Machine-learning estimates, not calculations

tetragonal zirconia, chlorine interstitial migration, charge state +3
functional: surrogate DFT-r2SCAN
migration barrier: 1.43 eV

2H-MoS2 (space group P63/mmc), interstitial Cr next to interstitial K
functional: estimated DFT-HSE06
binding energy of the complex ((Cr$_{i}$-K$_{i}$)$^{+3}$ from Cr$_{i}^{+2}$ + K$_{i}^{+1}$, positive means attraction): -0.62 eV

zinc blende indium phosphide, Si$_{In}$–Al$_{In}$ center
functional: estimated DFT-HSE06
binding energy of the complex ((Al$_{In}$-Si$_{In}$)$^{+1}$ from Al$_{In}^{0}$ + Si$_{In}^{+1}$, positive means attraction): -0.06 eV

cuprite cuprous oxide, argon interstitial migration, charge state 0
functional: ML-predicted DFT-HSE06
migration barrier: 0.38 eV

alpha-quartz germanium dioxide (space group P3$_{1}$21, No. 152), Cl$_{i}$–Be$_{Ge}$ center
functional: surrogate DFT-HSE06
remark: shallow levels aren't counted
trap depth E$_{c}$ − E$_{t}$ (+1/0): 3.95 eV

monoclinic ordered Hf$_{0.5}$Zr$_{0.5}$O$_{2}$ (space group Pc, No. 7), Y$_{Zr}$–As$_{O}$ center, ordered alloy structure
functional: ML-DFT-HSE06
binding energy of the complex ((As$_{O}$-Y$_{Zr}$)$^{+2}$ from As$_{O}^{+3}$ + Y$_{Zr}^{-1}$, positive means attraction): 0.71 eV

beta-silicon nitride, Sc$_{Si}$–Ge$_{Si}$ center
functional: surrogate DFT-HSE06
remark: shallow levels aren't counted
trap level E$_{t}$ − E$_{v}$ (−1/−3): 5.05 eV

HfO2 (space group Pca21), P on Hf's site next to interstitial O
functional: estimated DFT-HSE06
binding energy of the complex (n-type limit, E$_{F}$ = E$_{c}$, positive means attraction): 0.06 eV

zinc blende gallium arsenide, N$_{i}$–K$_{i}$ center
functional: ML-estimated DFT-HSE06
binding energy of the complex (neutral pair from neutral constituents, positive means attraction): 1.44 eV

bulk 2H-tungsten diselenide, fluorine interstitial migration, charge state +1
functional: estimated DFT-r2SCAN
migration barrier: 1.32 eV

2H-tungsten disulfide (space group P6$_{3}$/mmc, No. 194), Ti$_{W}$–Fe$_{W}$ center
functional: ML-predicted DFT-HSE06
binding energy of the complex ((Fe$_{W}$-Ti$_{W}$)$^{-1}$ from Fe$_{W}^{0}$ + Ti$_{W}^{-1}$, positive means attraction): 0.08 eV

4H-silicon carbide, Na$_{i}$–Si$_{C}$ center
functional: ML-estimated DFT-HSE06
binding energy of the complex ((Si$_{C}$-Na$_{i}$)$^{+1}$ from Si$_{C}^{0}$ + Na$_{i}^{+1}$, positive means attraction): 0.27 eV